# Values estimated by a neural network for real and hypothetical materials (not first-principles results)

Calculations on orthorhombic ordered Sr₀.₅Ca₀.₅Mg₅Sn₂ (C222₁) with ML-r2SCAN yield a phonon-limited resistivity at 300 K of 38.0 μΩ cm.

Calculations on ZrTe₃/4H-SiC(0001̄) with ML-r2SCAN with HSE06 band edges (remark: this method failed a lab check) yield an electron barrier of 1.76 eV.

With ML-HSE06 + SOC, we obtain for a GaSb/InP₀.₅As₀.₅ heterostructure, pseudomorphic on InAs(001) (remark: this method failed a lab check) an electron barrier from the first layer into the second of -0.67 eV.

With ML-HSE06, we obtain for monoclinic Cs₇K₂Na₃Si₁₂ (P2₁) a formation energy of -0.07 eV/atom.